Values estimated by a neural network for known or invented materials:

Calculations on Rb4TaO5 (I4) with ML-r²SCAN yield a density of electronic states at ε_F of 0.630 per eV per atom.

With ML-r²SCAN, we obtain for Pd3AgSi (Amm2) a density of electronic states at ε_F of 0.309 per eV per atom.

With ML-r²SCAN+U, we obtain for K2Pd3(AsO4)3 (C2/c) a density of electronic states at ε_F of 0.125 per eV per atom.

With ML-r²SCAN, we obtain for VRuIrPt (Pmmm) a density of electronic states at ε_F of 0.463 per eV per atom.

Calculations on FeZnAs (P4/nmm) with ML-r²SCAN yield a density of electronic states at ε_F of 0.252 per eV per atom.

Calculations on NGa5Pt (P4/mmm) with ML-r²SCAN yield a density of electronic states at ε_F of 0.287 per eV per atom.

With ML-r²SCAN, we obtain for La18Sc5In25Cu12 (Cmmm) a density of electronic states at ε_F of 0.539 per eV per atom.

With ML-r²SCAN, we obtain for MgCu4Ti (F-43m) a density of electronic states at ε_F of 0.411 per eV per atom.